Approximate values from a learned model for known or invented materials (not calculations):

| formula | space group | system | method | remark | result |
|---|---|---|---|---|---|
| tetragonal BrCl$_5$Cs$_2$Pt | #107 | - | ML-r²SCAN+rVV10 | - | electron effective mass 0.80 m_e |
| tetragonal Na$_3$Pb$_2$Si$_5$(215) | #123 | - | ML-r²SCAN | - | work function 3.49 eV |
| BaSn0.25Ti0.75O3/K0.5Na0.5SbO3 on PrScO3(001) | - | - | an ML model of a dielectric-dependent hybrid with spin–orbit coupling | this method failed a lab check | electron barrier from the first layer into the second -1.85 eV |
| Pt2ZrW | Fm-3m | (311) surface | ML-r²SCAN+rVV10 | - | surface energy 1.77 J/m2 |